According to ML-r2SCAN, MgCo2Sn2 [Pmmn] has a predicted band gap of 0.00 eV.